Machine-learning estimates, not calculations

estimated HSE06 gives Nb migration by the interstitial mechanism in SiC (space group F-43m) (3C, charge +4) a migration barrier of 2.69 eV.